Rough figures, taken from calculations and perturbed at random

Task: estimate the approximate HSE06 result for Ti at a Zr site in monoclinic ZrO2 [P21/c].
Answer: ε(+1/0) − E_V 0.63 eV

Q: What does approximate HSE06 give for one B atom in place of a host Si atom and the F_O substitutional defect side by side in hafnon (HfSiO4)?
A: The location of ε(+1/0) above the valence band edge is 0.29 eV.

Task: estimate the approximate HSE06 result for a Hf_Al substitution beside F in place of one O atom in theta-Al2O3 [C2/m].
Answer: fixed-charge binding energy (q = -2) 1.76 eV

Q: What does approximate HSE06 give for the first-neighbour pair formed by Be at a site normally held by B and a single Al atom replacing B in bulk hexagonal BN?
A: The binding energy (attraction positive) for Al_B(0) + Be_B(-1) → Al_B–Be_B(-1) is 0.52 eV.

Q: What does approximate HSE06 give for a complex of Ge at an Al site and substitutional Li on the Al sublattice in wurtzite AlN [P63mc]?
A: The transition level above valence band (+1/0) is 0.45 eV.

Task: estimate the approximate r2SCAN result for argon migration by the interstitial mechanism in HfZrO4 [Pc] (ordered ferroelectric, charge 0) (remark: r2SCAN's barrier changed by -0.35 eV from the smaller supercell to the larger, so it may not be converged in the cell's size).
Answer: rate-limiting migration barrier (along [0 0 1]) 1.35 eV

Q: What does approximate HSE06 give for Be atom at an interstitial site in the +2 charge state in rutile SnO2?
A: The hopping barrier for long-range diffusion (along [0 0 1]) is 1.52 eV.

Task: estimate the approximate HSE06 result for substitutional Sn on the Ge site in the first coordination shell of In at a site normally held by Ge in α-Ge.
Answer: binding energy, neutral complex from neutral partners 0.18 eV

Q: What does approximate HSE06 give for a missing cadmium atom paired with a cadmium vacancy in zinc-blende CdTe [F-43m] (remark: v_Cd–v_Cd(0) can rearrange into a lower defect; the host may rearrange around v_Cd–v_Cd(0); v_Cd–v_Cd can rearrange into a lower defect)?
A: The association energy for v_Cd(0) + v_Cd(0) → v_Cd–v_Cd(0) is 1.1 eV.

Task: estimate the approximate HSE06 result for a phosphorus atom occupying an indium site paired with phosphorus replacing an indium atom in cubic InP [F-43m].
Answer: energy lowering upon pairing, P_In(+1) + P_In(+1) → P_In–P_In(+2) 0.67 eV

Q: What does approximate r2SCAN give for Ag migration by the vacancy mechanism in Ta [Im-3m] (bcc, on Ta's site, paired with a vacancy of Ta)?
A: The rate-limiting migration barrier (in all three dimensions) is 0.86 eV.

Q: What does approximate HSE06 give for a vacancy on the Ga sublattice as a nearest neighbour of the N_O substitutional defect in β-Ga2O3 [C2/m] (remark: N_O–v_Ga(+1) can rearrange into a lower defect; N_O–v_Ga can rearrange into a lower defect)?
A: The ε(+3/+1) referenced to the valence band edge is 2.17 eV.

Task: estimate the approximate HSE06 result for W occupying one Mo site adjacent to substitutional Cl on the S site in 2H-MoS2.
Answer: pair binding energy (Cl_S(0) + W_Mo(0) → Cl_S–W_Mo(0)) -0.06 eV

Task: estimate the approximate HSE06 result for the nearest-neighbour pair of N on the O sublattice and Y substituting for Hf in m-HfO2 (remark: the host may rearrange around N_O–Y_Hf(+2)).
Answer: +3/+2 charge-state transition energy above the VBM 2.14 eV

Q: What does approximate HSE06 give for interstitial Si and Al occupying one Si site side by side in silicon (remark: Al_Si–Si_i(+1) has rearranged away from the named sites)?
A: The binding energy with the Fermi level at the conduction band's bottom is 1.24 eV.

Task: estimate the approximate HSE06 result for a complex of N occupying one Se site and one N atom in place of a host Se atom at nearest-neighbour separation in 2H-WSe2 (remark: N_Se–N_Se(-1) has its parts in two layers).
Answer: ε(0/-1) referenced to the valence band edge 0.81 eV

Q: What does approximate HSE06 give for substitutional C on the O site directly beside substitutional Ge on the Si site in α-quartz SiO2 [P3221] (remark: C_O–Ge_Si(+3) can rearrange into a lower defect; C_O–Ge_Si(+3) has rearranged away from the named sites; C_O–Ge_Si(+3) may not be converged; C_O–Ge_Si(+2) has rearranged away from the named sites; C_O–Ge_Si can rearrange into a lower defect; the host may rearrange around C_O–Ge_Si(+3))?
A: The ε(+3/+2) − E_V is 0.31 eV.

Q: What does approximate HSE06 give for a complex of interstitial H and substitutional As on the B site at nearest-neighbour separation in cubic BAs [F-43m]?
A: The binding energy of the complex formed via As_B(0) + H_i(-1) → As_B–H_i(-1) is 0.57 eV.

Q: What does approximate HSE06 give for Ag on Zn's site next to a vacancy of S in zinc-blende ZnS?
A: The fixed-charge binding energy (q = -1) is 1.69 eV.

Q: What does approximate r2SCAN give for Cr_Ni–V_Ni pair in orthorhombic NiSi?
A: The migration barrier (along [0 1 0]) is 2.31 eV.

Task: estimate the approximate HSE06 result for a nearest-neighbor pair of tungsten in place of one indium atom and tin replacing an indium atom in bixbyite In2O3 [Ia-3].
Answer: ε(+4/+3) above the valence band maximum 2.29 eV

Task: estimate the approximate HSE06 result for a complex of the V_O defect and the H interstitial at nearest-neighbour separation in alpha-BeO (remark: some electrons of v_O(-4) may be the host's own; v_O(-4) has rearranged away from the named sites; v_O(-4) may not be converged; the host may rearrange around v_O(-4)).
Answer: binding energy at E_F = the conduction band's bottom -0.75 eV

Task: estimate the approximate HSE06 result for the Sr vacancy in the first coordination shell of Na substituting for Sr in tetragonal SrTiO3 (remark: sensitive to the host's soft mode; the perfect host can distort, which the reference lacks).
Answer: binding energy for Na_Sr(-1) + v_Sr(-2) → Na_Sr–v_Sr(-3) 0 eV

Task: estimate the approximate HSE06 result for N on the O site next to a H atom at an interstitial site in cubic Y2O3 [Ia-3].
Answer: (+3/0) level measured from the valence band maximum 1.01 eV

Q: What does approximate HSE06 give for Zn occupying one Ga site adjacent to the Ga monovacancy in zinc-blende GaSb?
A: The distance of the -3/-4 level below the conduction band is 0.1 eV.

Q: What does approximate HSE06 give for migration of interstitial palladium in LiTaO3 [R3c] (rhombohedral, charge 0) (remark: In r2SCAN a form with the displaced host atom further from the guest, or the host further rearranged, lies up to 0.4 eV below the lowest compact form)?
A: The activation energy for migration (within the (0 0 1) plane) is 0.01 eV.

Task: estimate the approximate HSE06 result for substitutional Si on the La site next to a single Al atom replacing La in hexagonal La2O3.
Answer: binding energy (positive if they attract) (Al_La(0) + Si_La(+1) → Al_La–Si_La(+1)) -0.37 eV

Q: What does approximate r2SCAN give for Ca(i) in charge state +2 in LaAlO3 (rhombohedral)?
A: The energy barrier for diffusion (excluding formation) (along [1 2 -1]) is 1.49 eV.

Q: What does approximate HSE06 give for Mg on the Si sublattice immediately neighbouring one O atom in an interstitial position in 4H-SiC [P63mc]?
A: The binding energy of the pair in charge state +1 is 1.43 eV.

Q: What does approximate HSE06 give for Ga occupying one Sn site and one F atom in place of a host O atom on neighbouring sites in litharge-type SnO?
A: The transition level above valence band (+2/0) is 0.28 eV.

Q: What does approximate HSE06 give for the Cu_Ga-Si_As pair in ZB GaAs (remark: Cu_Ga–Si_As can rearrange into a lower defect)?
A: The reaction energy gain for Cu_Ga(0) + Si_As(-1) → Cu_Ga–Si_As(-1) is 0.61 eV.

Q: What does approximate HSE06 give for a vacant Se site beside N substituting for Se in sphalerite ZnSe?
A: The fixed-charge binding energy for N_Se(-1) + v_Se(0) → N_Se–v_Se(-1) is 0.64 eV.